Approximate values: calculated results with some random noise added.

With approximate r2SCAN+rVV10 with HSE06 band edges, the electron barrier from ZnSiN2 into MnS for a cubic MnS(100)/orthorhombic ZnSiN2(010) junction is -1.1 eV.
For F-43m BN(100) on R-3c Al2O3(11-23), the electron barrier from Al2O3 into BN expected from approximate r2SCAN+rVV10 with HSE06 band edges is about 0.52 eV.
If you need the electron barrier from CaCN2 into CaCd2As2 for P-3m1 CaCd2As2(0001) on R-3m CaCN2(01-12), approximate r2SCAN+rVV10 with HSE06 band edges gives about -1.7 eV.
Applied to C2/m Ga4GeO8(20-1) on I4/mcm SrS2(100), approximate r2SCAN+rVV10 with HSE06 band edges gives the electron barrier from SrS2 into Ga4GeO8 as -2.15 eV.
In the case of F-43m AlSb(111)B on R-3m Bi2Te3(0001), the electron barrier from Bi2Te3 into AlSb from approximate r2SCAN+rVV10 with HSE06 band edges is about 2.4 eV.
This section concerns I41/amd BaCu2O2(101) on Fm-3m MgO(100), whose electron barrier from MgO into BaCu2O2 in approximate r2SCAN+rVV10 with HSE06 band edges is about -2.99 eV.
